Rough figures, taken from calculations and perturbed at random

approximate r2SCAN predicts that the 0 state of mobile interstitial He in BN (zinc-blende) has an energy barrier for diffusion (excluding formation) (in all three dimensions) of 2.42 eV.
approximate r2SCAN predicts that diffusing P interstitials [-1] in YOF (space group R-3m) (rhombohedral) has an energy barrier for diffusion (excluding formation) (in all three dimensions) of 0.89 eV.
approximate r2SCAN predicts that the +1 state of Sb_int in AlAs (space group F-43m) (zinc-blende) has a hopping barrier for long-range diffusion (in all three dimensions) of 0.58 eV.